Estimates for ideal, clean interfaces

Cd(0001)/VN(110) by ML-predicted r2SCAN+rVV10 (remark: this method has passed no lab check, and failed one on pairs that react) → work of separation (WoS) 1.54 J/m²
BaSe(100) covered by Ti2GaN(0001) by ML-predicted r2SCAN+rVV10 (remark: this method failed a lab check: work of separation) → work of interfacial separation 1.41 J/m²
P4132 Ta3Al2C(110) on F-43m CdS(110) by ML-predicted r2SCAN+rVV10 (remark: this method failed a lab check: work of separation) → work of interfacial separation 2.01 J/m²
Li(110)/Si-ended Mo3Si(110) by ML-predicted r2SCAN+rVV10 (remark: this method has passed no lab check, and failed one on pairs that react) → work of separation (WoS) 2.2 J/m²
Au(110) covered by Li(100) by ML-predicted r2SCAN+rVV10 → work of interfacial separation 2.94 J/m²
ZnSe(110) covered by CoPt(100) by ML-predicted r2SCAN+rVV10 (remark: this method failed a lab check: work of separation) → work of interfacial separation 1.54 J/m²
ZrSe2(0001) covered by PdTe(10-10) by ML-predicted r2SCAN+rVV10 (remark: this method failed a lab check: work of separation) → work of interfacial separation 0.28 J/m²
GeSe(100) covered by AgScSe2(10-12) by ML-predicted r2SCAN+rVV10 → work of interfacial separation 0.45 J/m²
Y(0001)/PtCoO2(11−20) by ML-predicted r2SCAN+rVV10 (remark: this method has passed no lab check, and failed one on pairs that react) → work of separation (WoS) 4.74 J/m²
4H SiC(11-20) covered by LaNi2(100) by ML-predicted r2SCAN+rVV10 (remark: this method failed a lab check: work of separation) → work of interfacial separation 3.05 J/m²
TaSi2(0001) covered by Ni3Se2(10-11) by ML-predicted r2SCAN+rVV10 → work of interfacial separation 2.31 J/m²
Nb5Si3(100) covered by Ta2N(10-10) by ML-predicted r2SCAN+rVV10 → work of interfacial separation 4.58 J/m²
R-3m Sb(01-15) on R-3m SrSn2As2(0001) by ML-predicted r2SCAN+rVV10 → work of interfacial separation 0.39 J/m²
Nb2Se(100) covered by Ac(100) by ML-predicted r2SCAN+rVV10 → work of interfacial separation 1.81 J/m²
BaZnO2(01-12) covered by Sn(100) by ML-predicted r2SCAN+rVV10 (remark: this method failed a lab check: work of separation) → work of interfacial separation 0.96 J/m²
NbO(110) covered by PdCu3(110) by ML-predicted r2SCAN+rVV10 → work of interfacial separation 2.56 J/m²